Approximate values from a learned model for materials that may not exist:

Task: estimate the ML-r2SCAN+rVV10 with HSE06 band edges result for N replacing Te in GaLiTe₂ in I4̄2d, #122 (in the growth that favours it most) (remark: further charges may be stable).
Answer: defect formation energy at mid-gap 1.9 eV

Task: estimate the ML-r2SCAN with HSE06 band edges result for a native Ca interstitial in Ca₄Ga₂O₇ in P2₁/c, #14 (in the growth that favours it most) (remark: further charges may be stable).
Answer: defect formation energy at mid-gap 1.2 eV

Task: estimate the ML-r2SCAN with HSE06 band edges result for Nd replacing Pb in BrNbO₈Pb₂Se₂ in P2₁, #4 (in the growth that favours it most) (remark: further charges may be stable).
Answer: defect formation energy at mid-gap 0.3 eV

Q: What does an ML model of the study of a defect (r2SCAN+rVV10, against HSE06's band edges) give for Sb replacing S in AgGaGeS₄ in I4̄, #82 (remark: further charges may be stable)?
A: The E_form (mid-gap Fermi level, growth conditions favoring the defect) is 1.7 eV.

Task: estimate the ML model of the study of a defect (r2SCAN, against HSE06's band edges) result for Ni replacing Ga in GaN₅Si₃ in C2/m, #12 (remark: further charges may be stable).
Answer: E_form (mid-gap Fermi level, growth conditions favoring the defect) 2.2 eV

Task: estimate the ML-r2SCAN with HSE06 band edges result for a vacant F site in CdF₂·2H₂O in C2/m, #12 (in the growth that favours it most) (remark: further charges may be stable).
Answer: defect formation energy at mid-gap 0.1 eV

Task: estimate the ML-r2SCAN+rVV10 with HSE06 band edges result for a vacant Se site in MgSe in P4/nmm, #129 (in the growth that favours it most) (remark: further charges may be stable).
Answer: defect formation energy at mid-gap 1.0 eV

Q: What does ML-r2SCAN+rVV10 with HSE06 band edges give for As replacing Se in InSe₃Si in P3̄1m, #162 (in the growth that favours it most) (remark: further charges may be stable)?
A: The defect formation energy at mid-gap is 1.1 eV.

Task: estimate the ML-r2SCAN with HSE06 band edges result for S vacancy in Cu2Ga2SeS3 in C2 (in the growth that favours it most) (remark: further charges may be stable).
Answer: defect formation energy at mid-gap 1.6 eV

Q: What does an ML model of the study of a defect (r2SCAN, against HSE06's band edges) give for Cu replacing Zn in Mo₃O₈Zn₂ in P6₃mc, #186 (remark: further charges may be stable)?
A: The E_form (mid-gap Fermi level, growth conditions favoring the defect) is 0.7 eV.

Q: What does ML-r2SCAN with HSE06 band edges give for a H interstitial defect in Al₆Ge₅ in R3̄c, #167 (in the growth that favours it most) (remark: further charges may be stable)?
A: The defect formation energy at mid-gap is 1.4 eV.

Task: estimate the ML-r2SCAN with HSE06 band edges result for a vacant Ba site in BaRh₂S₆Sr₄ in R32, #155 (in the growth that favours it most) (remark: further charges may be stable).
Answer: defect formation energy at mid-gap 0.7 eV